Machine-learning estimates, not calculations

Formula; Method; Remark; Result
GaSb (100) on Sr₂In₂O₅ (100); ML-estimated r²SCAN+rVV10; -; work of separation per unit area 2.95 J/m²
LaTe (100) on TaN (101̄0) (P6̄m2); ML-estimated r²SCAN+rVV10; -; work of separation per unit area 1.9 J/m²
tetragonal MoO₂ (001) on FeRh (100); ML-estimated r²SCAN+rVV10; -; work of separation per unit area 3.19 J/m²
Pm-3m Sc3InN(100) on Pna21 ZnCl2(100); ML-estimated r²SCAN+rVV10; this method failed a lab check: work of separation; work of separation per unit area 1.54 J/m²
TiAl₃ (101) on ScRh₃ (100); ML-estimated r²SCAN+rVV10; -; work of separation per unit area 5.18 J/m²
TiAl (101) bonded to layered boron nitride-structured BN (0001); ML-estimated r²SCAN+rVV10; this method failed its lab check; interface separation energy 0.29 J/m²
P213 PdGa(110) on R-3m CsICl2(11-20); ML-estimated r²SCAN+rVV10; this method failed a lab check: work of separation; work of separation per unit area 0.85 J/m²
Ti₃Se₄ (101̄0) on Bi₄Si₃O₁₂ (100); ML-estimated r²SCAN+rVV10; this method failed a lab check: work of separation; work of separation per unit area 1.6 J/m²
Ta₂B (101) on CuBS₂ (103); ML-estimated r²SCAN+rVV10; this method failed a lab check: work of separation; work of separation per unit area 3.15 J/m²
Hf₅Si₃ (0001) on AgScSe₂ (0001); ML-estimated r²SCAN+rVV10; this method failed a lab check: work of separation; work of separation per unit area 2.6 J/m²
ThGe (100) on Cr₃C₂ (001); ML-estimated r²SCAN+rVV10; -; work of separation per unit area 3.11 J/m²
Pr (0001) on Si (111); ML-estimated r²SCAN+rVV10; this method failed a lab check: work of separation; work of separation per unit area 3.23 J/m²
Cu₂GeS₃ (010) on Ta₃N₅ (001); ML-estimated r²SCAN+rVV10; -; work of separation per unit area 1.55 J/m²
Li(110) on ZrSi2(001) (C49 structure); ML-estimated r²SCAN+rVV10; this method has passed no lab check, and failed one on pairs that react; interface separation energy 1.9 J/m²
HfSi₂ (010) on LaSn₃ (100); ML-estimated r²SCAN+rVV10; -; work of separation per unit area 2.48 J/m²
hexagonal NbN (101̄0) on ZrB₂ (112̄0); ML-estimated r²SCAN+rVV10; -; work of separation per unit area 2.78 J/m²
AuSn (101̄1) on Ca₂Ge (100); ML-estimated r²SCAN+rVV10; this method failed a lab check: work of separation; work of separation per unit area 1.69 J/m²
InSe (0001) (P6₃/mmc) on CaAl₄O₇ (110); ML-estimated r²SCAN+rVV10; -; work of separation per unit area 0.44 J/m²
Ni (111) on InP (100); ML-estimated r²SCAN+rVV10; this method failed a lab check: work of separation; work of separation per unit area 2.59 J/m²
Zn (0001) bonded to La₂O₃ (0001); ML-estimated r²SCAN+rVV10; this method failed a lab check: a work of adhesion's change between two substrates; interface separation energy 0.62 J/m²
SrTl (100) on tetragonal BaTiO₃ (100); ML-estimated r²SCAN+rVV10; this method failed a lab check: work of separation; work of separation per unit area 2.81 J/m²
Tc (101̄1) on Pt₂Si₃ (0001); ML-estimated r²SCAN+rVV10; -; work of separation per unit area 3.86 J/m²
FePt (101) on CdO (100); ML-estimated r²SCAN+rVV10; this method failed a lab check: work of separation; work of separation per unit area 1.32 J/m²
Ag (111) on cubic CsPbBr₃ (100); ML-estimated r²SCAN+rVV10; this method failed a lab check: work of separation; work of separation per unit area 0.59 J/m²
Th (100) on Li (110); ML-estimated r²SCAN+rVV10; -; work of separation per unit area 1.31 J/m²
I4/mcm Ni2B(110) on R-3m Sr2NI(0001); ML-estimated r²SCAN+rVV10; this method failed a lab check: work of separation; work of separation per unit area 0.59 J/m²
SrCaSi (001) on KTbS₂ (101̄1); ML-estimated r²SCAN+rVV10; -; work of separation per unit area 0.9 J/m²
R-3m PtCoO2(0001) on Ibam Ti6Ge5(110); ML-estimated r²SCAN+rVV10; -; work of separation per unit area 6.09 J/m²
YB₂ (112̄0) on KH (110); ML-estimated r²SCAN+rVV10; this method failed a lab check: work of separation; work of separation per unit area 1.34 J/m²
Fm-3m TaC(100) on P-31m SrSb2O6(11-20); ML-estimated r²SCAN+rVV10; this method failed a lab check: work of separation; work of separation per unit area 2.33 J/m²
ThGe (100) on Nb₃Te (100); ML-estimated r²SCAN+rVV10; -; work of separation per unit area 2.52 J/m²
Pnma Pd3B(110) on P4/mmm CoPt(001); ML-estimated r²SCAN+rVV10; -; work of separation per unit area 3.94 J/m²